| Crystal | Space group | Theory | Onset of direct absorption at 10 per μm [eV] |
|---|---|---|---|
| triclinic Ca₄TlSiF₁₄ | No. 2 | ML-r²SCAN shifted to the HSE06 gap | 4.43 |
| orthorhombic Cu₆GaO₈Cl | No. 33 | ML-r²SCAN shifted to the HSE06 gap | 1.95 |
| triclinic KSrCrCl₆ | No. 2 | ML-r²SCAN+U shifted to the HSE06 gap | 4.71 |
| rhombohedral AuCrO₂ | No. 166 | ML-r²SCAN+U shifted to the HSE06 gap | 2.96 |
| triclinic PbMn₂(P₂O₇)₂ | No. 2 | ML-r²SCAN+U shifted to the HSE06 gap | 4.33 |
| monoclinic SrCaBiNbO₆ | No. 7 | ML-r²SCAN+U shifted to the HSE06 gap | 4.40 |
| rhombohedral CoSnF₆ | No. 148 | ML-r²SCAN+U shifted to the HSE06 gap | 6.68 |
| rhombohedral Ca₂ZrTiO₆ | No. 167 | ML-r²SCAN shifted to the HSE06 gap | 4.82 |
| monoclinic Ni₃LaO₈ | No. 9 | ML-r²SCAN+U shifted to the HSE06 gap | 2.27 |
| orthorhombic NaLa₂InS₅ | No. 36 | ML-r²SCAN shifted to the HSE06 gap | 3.51 |
| monoclinic Sb₂OSe₂ | No. 12 | ML-r²SCAN+rVV10 shifted to the HSE06 gap | 2.31 |
| triclinic Ba₂CrN₃ | No. 2 | ML-r²SCAN shifted to the HSE06 gap | 2.07 |